# ML estimates for possibly hypothetical materials (not calculations)

## amorphous Si30Ga12In58
ML-r2SCAN with HSE06's shift results
remark: a learned potential made the glass; this method failed a lab check
estimated optical band gap Eg from the Tauc plot: 0.74 eV

## amorphous silicon magnesium boron oxide (Si0.54Mg0.41B0.05O1.565)
ML-r2SCAN with HSE06's shift results
remark: a learned potential made the glass; this method failed a lab check
estimated optical band gap Eg from the Tauc plot: 6.09 eV

## amorphous silicon germanium boron oxide (Si0.63Ge0.25B0.12O1.94)
ML-r2SCAN with HSE06's shift results
remark: a learned potential made the glass; this method failed a lab check
estimated optical band gap Eg from the Tauc plot: 6.15 eV

## amorphous silicon calcium oxide (Si0.55Ca0.45O1.55)
ML-r2SCAN with HSE06's shift results
remark: a learned potential made the glass; this method failed a lab check
estimated optical band gap Eg from the Tauc plot: 6.39 eV

## amorphous magnesium phosphorus titanium oxide (Mg0.59P0.25Ti0.16O1.535)
ML-r2SCAN with HSE06's shift results
remark: a learned potential made the glass; this method failed a lab check
estimated optical band gap Eg from the Tauc plot: 4.49 eV

## amorphous Hf67Si24Al9 oxynitride with 10% N
ML-r2SCAN with HSE06's shift results
remark: a learned potential made the glass; this method failed a lab check
estimated optical band gap Eg from the Tauc plot: 4.74 eV

## a-Ga-Te (39 at.% Te, balance Ga)
ML-r2SCAN with HSE06's shift results
remark: a learned potential made the glass; this method failed a lab check
estimated optical band gap Eg from the Tauc plot: 0.80 eV

## amorphous La52Zr23Hf16Ti9 oxide
ML-r2SCAN with HSE06's shift results
remark: a learned potential made the glass; this method failed a lab check
estimated optical band gap Eg from the Tauc plot: 4.79 eV

## amorphous aluminum zinc magnesium oxide (Al0.44Zn0.33Mg0.23O1.22)
ML-r2SCAN with HSE06's shift results
remark: a learned potential made the glass; this method failed a lab check
estimated optical band gap Eg from the Tauc plot: 3.78 eV

## amorphous Si52P14S34
ML-r2SCAN with HSE06's shift results
remark: a learned potential made the glass; this method failed a lab check
estimated optical band gap Eg from the Tauc plot: 1.76 eV

## amorphous Sb28Te21Se47S4
ML-r2SCAN with HSE06's shift results
remark: a learned potential made the glass; this method failed a lab check
estimated optical band gap Eg from the Tauc plot: 0.94 eV

## amorphous germanium aluminum titanium lanthanum oxide (Ge0.39Al0.28Ti0.21La0.12O1.8)
ML-r2SCAN with HSE06's shift results
remark: a learned potential made the glass; this method failed a lab check
estimated optical band gap Eg from the Tauc plot: 4.61 eV

## amorphous Si88Al12 oxynitride with 59% N
ML-r2SCAN with HSE06's shift results
remark: a learned potential made the glass; this method failed a lab check
estimated optical band gap Eg from the Tauc plot: 5.05 eV

## a-SiBTaON (25.1 at.% Si, 7.3 at.% B, 6.2 at.% Ta, 30.7 at.% O and 30.7 at.% N)
ML-r2SCAN with HSE06's shift results
remark: a learned potential made the glass; this method failed a lab check
estimated optical band gap Eg from the Tauc plot: 3.74 eV

## amorphous lanthanum niobium lead oxide (La0.66Nb0.22Pb0.12O1.66)
ML-r2SCAN with HSE06's shift results
remark: a learned potential made the glass; this method failed a lab check
estimated optical band gap Eg from the Tauc plot: 3.93 eV

## amorphous silicon boron aluminum oxide (Si0.64B0.29Al0.07O1.82)
ML-r2SCAN with HSE06's shift results
remark: a learned potential made the glass; this method failed a lab check
estimated optical band gap Eg from the Tauc plot: 7.89 eV

## a-Se-As-In (16 at.% As and 7 at.% In, balance Se)
ML-r2SCAN with HSE06's shift results
remark: a learned potential made the glass; this method failed a lab check
estimated optical band gap Eg from the Tauc plot: 1.41 eV

## a-Si-Ge-Al-O (cation ratio Si:Ge:Al = 86:9:5)
ML-r2SCAN with HSE06's shift results
remark: a learned potential made the glass; this method failed a lab check
estimated optical band gap Eg from the Tauc plot: 6.42 eV

## a-S-Sn-As (36 at.% Sn and 28 at.% As, balance S)
ML-r2SCAN with HSE06's shift results
remark: a learned potential made the glass; this method failed a lab check
estimated optical band gap Eg from the Tauc plot: 0.72 eV

## amorphous yttrium zirconium lanthanum oxide (Y0.67Zr0.19La0.14O1.595)
ML-r2SCAN with HSE06's shift results
remark: a learned potential made the glass; this method failed a lab check
estimated optical band gap Eg from the Tauc plot: 5.25 eV

## amorphous Ge27Te62S11
ML-r2SCAN with HSE06's shift results
remark: a learned potential made the glass; this method failed a lab check
estimated optical band gap Eg from the Tauc plot: 0.63 eV

## amorphous Si42Ta38Ti20 oxide
ML-r2SCAN with HSE06's shift results
remark: a learned potential made the glass; this method failed a lab check
estimated optical band gap Eg from the Tauc plot: 4.61 eV

## amorphous lanthanum niobium oxide (La0.52Nb0.48O1.98)
ML-r2SCAN with HSE06's shift results
remark: a learned potential made the glass; this method failed a lab check
estimated optical band gap Eg from the Tauc plot: 4.66 eV

## amorphous Mo oxynitride with 17% N
ML-r2SCAN with HSE06's shift results
remark: a learned potential made the glass; this method failed a lab check
estimated optical band gap Eg from the Tauc plot: 3.39 eV